Surrogate-model predictions (not simulated directly).

We ran ML-DFT-r2SCAN on Ta6AlGa in P-6m2 and found that its shear modulus is 52 GPa.

When amorphous Si49Ti40Zr11 oxynitride with 6% N is calculated with an ML model of a learned potential, the ρ is 3.2 g/cm³.

We ran ML-DFT-r2SCAN on a single V ↔ Ir site swap in VIr$_3$Ga$_2$ in P4/mmm (charge: 0) and found that its formation energy of a close antisite pair is 1.1 eV.

When LaAsS$_3$ in C2/m is calculated with ML-r2SCAN+rVV10 (remark: without LO-TO splitting), the highest Γ-point phonon frequency is 389 cm⁻¹.